Machine-learning estimates, not calculations

When a defect pair of copper in an interstitial position and nitrogen in an interstitial position in monoclinic hafnium oxide (No. 14) is calculated with surrogate DFT-HSE06, the binding energy of the complex for neutral defects (positive = bound) is 3.28 eV.